Wherever a method is named below, the value is a machine-learned estimate of what it would give, not a calculation or measurement. Some random noise has been added.

Our surrogate HSE estimate of the pair binding energy for neutral pair from neutral constituents (energy released on pairing) for a Zn–Nb defect pair (Zn_i–Nb_B) in c-BN is -0.26 eV.
For a system consisting of a lithium–nitrogen defect pair (Li$_{\mathrm{Hf}}$–N$_{\mathrm{i}}$) in monoclinic hafnium oxide (P2$_1$/c, #14), the surrogate HSE binding energy E$_b$ (neutral pair from neutral constituents, positive = bound) is about 3.35 eV.
For P on Sr's site next to interstitial Cu in tetragonal SrTiO3 (I4/mcm), the binding energy (positive if they attract) (between neutral defects) expected from surrogate HSE is 2.86 eV.
Here the complex binding energy (energy released on pairing) for neutral defects for the H-Li pair (H(i)–Li(In)) in bixbyite indium oxide (Ia-3) is given by surrogate HSE as 2.9 eV.
Note that the surrogate HSE pairing energy for neutral defects (energy released on pairing) for O on P's site next to interstitial Hf in zinc-blende GaP (F-43m) is about 1.5 eV.
Surrogate HSE predicts the E_b (> 0 is attractive) for neutral pair from neutral constituents for C on O's site next to interstitial Nb in monoclinic ZrO2 (P21/c) to be 5.33 eV.
For an added F atom on top of the layer and Br occupying one Se site side by side in ML MoSe2, the surrogate HSE defect binding energy (pair and separate parts all uncharged, positive means bound) is 1.49 eV.
Going by surrogate HSE, the E$_{b}$ for neutral defects (positive means attraction) for Ru on Ti's site next to interstitial Zr in anatase TiO2 (I41/amd) should be 4.3 eV.
Applied to the carbon–tantalum complex (C_Zr–Ta_i) in baddeleyite (zirconium oxide), surrogate HSE gives the pairing energy for neutral pair from neutral constituents (positive if bound) as about 4.6 eV.
For the Li_i-P_W associate in 2H-Se2W, the complex binding energy for neutral defects (positive if bound) at the surrogate HSE level of theory is 1.68 eV.
Question: For interstitial Ag next to interstitial Mo in h-BN (P63/mmc), what is the binding energy of the complex (neutral defects, energy cost of separating the pair) in surrogate HSE? Answer: about 1.48 eV.
Our surrogate HSE estimate of the binding energy (positive if they attract) (between neutral defects) for a nearest-neighbor Mg_Sc–V_Sc pair in C-type Sc2O3 is about -1.0 eV.
